About these data: all values are estimated by a machine-learned model of the named method and are neither calculated nor measured. Some random noise has been added.

The surrogate r2SCAN meta-GGA work of separation (relaxed, with the impurity staying on whichever surface gives the lower energy) for K(110) in contact with Hf-terminated HfB2(0001) (aluminium diboride structure) across an interface containing 5.4e14 Cr atoms per square centimetre (remark: not checked against measurements) is 1.0 J/m².
At the surrogate r2SCAN meta-GGA level, the relaxed separation work for Ag(111) on W2C(101) (ζ-Fe2N structure) with a sheet density of 3.5e14 S atoms per cm² trapped beneath the film (remark: not checked against measurements) is about 0.7 J/m².
This section concerns the Ag(111)/YF3(001) (β-YF3 structure) interface after the addition of Cl at a dose of 1.1e15 cm^-2 (remark: not checked against measurements), whose work of separation after relaxation in surrogate r2SCAN meta-GGA is 0.21 J/m².
The surrogate r2SCAN meta-GGA film-substrate work of separation (including relaxation, with the impurity remaining on the surface where it is more stable) for Mo(110) bonded to La2O3(0001) (A-type sesquioxide structure) with an amount of O equivalent to 1/2 ML in between (remark: not checked against measurements) is 1.37 J/m².
Turning to a film of TiAl(101) on CaZrO3(001) (orthorhombic perovskite structure) with 5.4 O atoms per square nanometre at the interface (remark: not checked against measurements), the surrogate r2SCAN meta-GGA interfacial work of separation amounts to about 1.2 J/m².
Surrogate r2SCAN+rVV10 relaxed separation work (lower of the values for leaving the impurity on the film or on the substrate) for the Au(001)/ZnF2(110) (rutile structure) junction incorporating 9.7 C atoms per square nanometre (remark: this method failed a lab check: a work of adhesion's change between two substrates): about 0.32 J/m².
Next is the La-Ta pair (La_Si–Ta_i) in diamond cubic silicon (Fd-3m), where surrogate HSE06 hybrid DFT puts the association energy for neutral defects (positive means attraction) at 2.82 eV.
For a system consisting of one Se atom in place of a host Si atom sitting between the Hf film and the SiGe(100) surface (remark: an idealized interface), the surrogate r2SCAN meta-GGA interfacial dopant segregation energy is -3.2 eV.
The segregation energy per dopant atom for Er on Si(100) with an extra C atom between lattice sites at the interface (remark: an idealized interface), according to surrogate r2SCAN meta-GGA, is -3.0 eV.
The entry for Zn at a site normally held by Si at the Si(110) face beneath a layer of HfRu (remark: an idealized interface) records the surrogate r2SCAN meta-GGA segregation energy per dopant atom as about -2.13 eV.
Using surrogate HSE06 hybrid DFT, we find that the binding energy (positive if they attract) (between neutral defects) for a Si-site vacancy neighboring a Pd dopant on a Ge site (V_Si–Pd_Ge) in zinc-blende Si₀.₅Ge₀.₅ (F-43m, atomically ordered alloy) is 2.0 eV.
For the binding energy (positive if they attract) (between neutral defects) of a complex of Cu substituting for Ge and Nb substituting for Ge in zincblende Si0.5Ge0.5 (an ordered alloy), surrogate HSE06 hybrid DFT yields 1.5 eV.
The surrogate HSE06 hybrid DFT value of the association energy (> 0 is attractive) for neutral pair from neutral constituents for Co on Si's site next to interstitial Ti in diamond cubic Si (Fd-3m) is 2.30 eV.
Surrogate HSE06 hybrid DFT binding energy (positive if they attract) (between neutral defects) for a S–Ti defect pair (S_Si–Ti_Si) in silicon: 1.7 eV.
The surrogate HSE06 hybrid DFT number for the complex binding energy (isolated defects minus complex) for neutral pair from neutral constituents of La$_{\mathrm{Ge}}$–Nb$_{\mathrm{Ge}}$ in germanium (Ge) is 2.92 eV.
Turning to a complex of Ni in an interstitial position and Li in an interstitial position in zinc-blende Si$_{0.5}$Ge$_{0.5}$ (an ordered alloy), the surrogate HSE06 hybrid DFT association energy (neutral defects, positive = bound) amounts to about 1.16 eV.
